Surrogate-model predictions for materials that may not exist (not first-principles results)

When GdH$_{3}$Ho$_{2}$O$_{3}$ [Pnma] is calculated with ML-HSE06 hybrid DFT (remark: 4f levels left out), the estimated energy band gap is 4.19 eV.
We ran ML-HSE06 hybrid DFT on K$_{3}$Se$_{4}$V [Pnma] and found that its estimated energy band gap is 2.13 eV.
When As$_{4}$GeMg$_{2}$Ti [I$\bar{4}$] is calculated with ML-HSE06 hybrid DFT, the estimated energy band gap is 1.48 eV.
We ran ML-HSE06 hybrid DFT on SrMnVCoO6 [P21/c] and found that its estimated energy band gap is 2.84 eV.
When O$_{8}$SrTiV$_{2}$ [C2/c] is calculated with ML-HSE06 hybrid DFT, the estimated energy band gap is 4.02 eV.
When Al2In2GaSb5 [P-1] is calculated with ML-HSE06 hybrid DFT, the estimated energy band gap is 1.04 eV.
We ran ML-HSE06 hybrid DFT on Al$_{2}$Ca$_{3}$Ge$_{3}$O$_{12}$ [C2] and found that its estimated energy band gap is 5.55 eV.
When BaF$_{24}$Fr$_{4}$Hg$_{3}$PbZn$_{3}$ [P3] is calculated with ML-HSE06 hybrid DFT, the estimated energy band gap is 1.10 eV.
When La$_{2}$O$_{3}$Se$_{9}$Y$_{6}$ [R$\bar{3}$] is calculated with ML-HSE06+D3, the estimated energy band gap is 2.79 eV.
We ran ML-GW (G0W0@r²SCAN) on As$_{2}$GaSi$_{3}$Te$_{9}$ [Cm] and found that its estimated energy band gap is 0.95 eV.
When Ge$_{2}$Sb$_{2}$Te [R$\bar{3}$m] is calculated with ML-HSE06+D3, the estimated energy band gap is 0.00 eV.
When MnO$_{6}$SSb [P2$_{1}$/c] is calculated with ML-HSE06 hybrid DFT, the estimated energy band gap is 2.75 eV.